| Crystal | Functional | Remark | Mass per unit volume [g cm⁻³] |
|---|---|---|---|
| glassy Si0.79Hf0.17Zr0.04O2 | ML-r2SCAN+rVV10 | a learned potential made the glass | 3.30 |